amorphous magnesium lanthanum oxynitride (Mg0.75La0.25O1.043N0.055) | ML-DFT-r2SCAN (remark: a learned potential made the glass) | form. energy -2.80 eV atom⁻¹
amorphous Sc47Si43Y10 oxynitride with 21% N | ML-DFT-r2SCAN (remark: a learned potential made the glass) | form. energy -2.93 eV atom⁻¹